{"compound": "EuNi9Ge4", "space_group": "I4/mmm, tetragonal", "method": "ML-PBEsol", "phonon-limited resistivity at 300 K [μΩ cm]": 38}